According to ML-r2SCAN+U, rhombohedral CuHf$_2$(TaO$_4$)$_3$ in R$\bar{3}$c, rhombohedral has a hole effective mass m$_p$* of 8.8 m_0. At the ML-HSE06 + spin-orbit coupling level, Al$_x$Ga$_{1-x}$As (x = 0.3125)/AlAs$_{1-x}$P$_x$ (x = 0.125) grown on GaP(001) (remark: this method failed a lab check) shows an E$_c$(AlAs$_{0.875}$P$_{0.125}$) - E$_c$(Al$_{0.3125}$Ga$_{0.6875}$As) of -0.45 eV. According to an ML model of the study of adsorption in HSE06+D4 (starting from r2SCAN's structures), the (110) surface of La2Rh2Al in P4/mbm has an E$_{ads}$(H) from HSE06+D4 of -0.73 eV. At the ML-r²SCAN level, the Ba–Cu exchange defect in tetragonal BaCuF$_4$ (barium copper fluoride) in I4/mcm, tetragonal (charge: 0) shows an antisite pair formation energy (nearby sites) of 2.53 eV.